Machine-learned estimates follow: all values approximate what the named method would give, and none is a calculation or measurement. Some random noise has been added.

With exchange and correlation described by ML-r2SCAN, the relaxed work of separation (impurity left on the energetically preferred surface) for Ru-terminated RuSi(111) covered first with an amount of O equivalent to 1/4 ML and then with Au(001) (remark: not checked against measurements) is 1.5 J/m^2.
Based on ML-r2SCAN+rVV10, the relaxed work of separation (cost per unit area of detaching the film, with the impurity on the more favourable face) for CuAu(101) on Hf-terminated HfB2(0001) with 3/4 ML of Al trapped beneath the film (remark: this method has passed no lab check, and failed one on pairs that react) is estimated at 3.0 J/m^2.
Q: What is the ML-r2SCAN work of separation for a film of Nb(110) on La2O3(0001) with 2.1e14 atoms/cm² of Al at the interface (remark: not checked against measurements)? A: about 1.30 J/m^2.
For the Tl(0001)/TiC(001) stack with 7.4 N atoms per square nanometre between the layers (remark: not checked against measurements), the relaxed adhesion energy (work per area to split the interface, minimized over which surface keeps the impurity) at the ML-r2SCAN level of theory is 0.63 J/m^2.
